Learned estimates of DFT results for real and hypothetical materials (not calculations)

CdHfBr6 in P-31c was studied in ML-r²SCAN+U+rVV10, where its DOS effective mass m_d* of the conduction band equals 5.7 m₀.
Within ML-DFT (r2SCAN), Ba3GaAlSi2 in Imm2, orthorhombic is found to have a Fermi-level density of states of 0.366 per eV per atom.
Within ML-r²SCAN+rVV10 shifted to the HSE06 gap, C10H11BrGe3O3Re in P-1 is found to have a predicted onset–gap separation (E_onset − E_gap) of 0.078 eV.
MnHfF6 in R-3, rhombohedral (absolute temperature 300 K) was studied in ML-r²SCAN+U, where its frequency at 50% cumulative lattice thermal conductivity equals 48.1 cm⁻¹.